| Compound | Functional | Remark | Average distance between bonded atoms [Å] |
|---|---|---|---|
| Co–Hf–Zr metallic glass (83 at.% Co, 10 at.% Hf and 7 at.% Zr) | ML-r²SCAN | a learned potential made the glass | 2.617 |
| a-Nb–Ge–Si–Se (59 at.% Nb, 24 at.% Ge, 9 at.% Si and 8 at.% Se) | ML-r2SCAN+rVV10 | a learned potential made the glass | 2.820 |
| amorphous zirconium lutetium oxide (Lu/(Zr+Lu) = 0.2) | ML-r2SCAN+rVV10 | a learned potential made the glass | 2.154 |
| amorphous Nb96H4 at 2.243 g/cm³ | ML-r2SCAN+rVV10 | a learned potential made the glass | 2.591 |